Estimates, from a fitted model

For each compound: ML-estimated enthalpy of formation from the elements [eV per atom]; ML-estimated average volume per atom [Å³]
Th3Ti7CuO21: -3.39 11.87
Th2Si3: -0.68 21.6
ThPd5: -0.62 17.37
UP2.482Sb0.438 (Im-3, #204): -0.77 19.66
Y2.9Th0.1Fe5O12: -2.60 11.90
Dy2UCr2P2O14: -3.06 12.77
ScU2: -0.06 22.3
ThPt3: -1.05 18.37
U1.48Ti1.52O6 (C2/m, #12): -3.53 12.75
USn4: -0.28 25.6
PuTe2: -1.22 28.8
U3Tl5: -0.06 25.9
Tb6US3O9: -3.51 15.98
UWO5 (Pbcm, #57): -2.86 13.91
TlUAs2O9: -1.97 15.50
U3Sb2: -0.57 27.0